compound  space group  system  method  remark  change in total supercell magnetisation on introducing a vacancy [μB]
Ca3SnSeS3  R3m  neutral Se vacancy  ML-DFT (r2SCAN)  -  -0.001
CaNi₂Mn(PO₄)₃  Imma  neutral missing O atom  ML-r²SCAN+U  -  1.774
Sc₃MgB₂  Pmc2₁  neutral missing B atom  ML-DFT (r2SCAN)  -  0.009
Mg3HfO5  C2/m  neutral O vacancy  ML-DFT (r2SCAN)  -  -0.001
Lu₂V₂O₇  P1̄  neutral missing O atom  ML-r²SCAN+U  -  1.895
BaLaCuTe3  Pnma  neutral Te vacancy  ML-r²SCAN+rVV10  -  0.002
TbNi₂Al₃  P6/mmm  neutral missing Ni atom  ML-DFT (r2SCAN)  4f moments left out  -0.002
ZnHf₆N₃  P2₁/m  neutral missing N atom  ML-DFT (r2SCAN)  -  0.002
Nb₆KBi  Pm3̄  neutral missing Nb atom  ML-r²SCAN+rVV10  -  0.005
Ba3Y2ReO9  P-3m1  neutral O vacancy  ML-DFT (r2SCAN)  -  1.848
Ca₂ZnS₃  Cc  neutral missing S atom  ML-r²SCAN+rVV10  -  0.003
SrInN  P6₃mc  neutral missing N atom  ML-DFT (r2SCAN)  -  0.093
Ta₂Pd₃O₈  Pbam  neutral missing O atom  ML-DFT (r2SCAN)  -  0.003
SrHfN₂  R3̄m  neutral missing N atom  ML-DFT (r2SCAN)  -  -0.002
Fe₃GaC₂  P6₃/mmc  neutral missing Ga atom  ML-DFT (r2SCAN)  -  0.388
Ni3Al2Sb  P-3m1  neutral Ni vacancy  ML-DFT (r2SCAN)  -  -0.001
Li₂Mo₃Se₄  P1  neutral missing Se atom  ML-DFT (r2SCAN)  -  0.001
IrAsSe  P2₁3  neutral missing Se atom  ML-r²SCAN+rVV10  -  0.006
BaLaCaFeS₆  P2₁/c  neutral missing S atom  ML-r²SCAN+rVV10  -  0.409
NbBO₄  I4₁/a  neutral missing O atom  ML-DFT (r2SCAN)  -  0.005
ThNH  P4/nmm  neutral N vacancy  ML-DFT (r2SCAN)  -  0.043
MgSnSe₂  P4/mmm  neutral missing Se atom  ML-r²SCAN+rVV10  -  -0.002
Ca₂PdGe  Amm2  neutral missing Ca atom  ML-DFT (r2SCAN)  -  0.001
Ag₆Sb₅Te₂Se₉  C2/m  neutral missing Sb atom  ML-r²SCAN+rVV10  -  0.003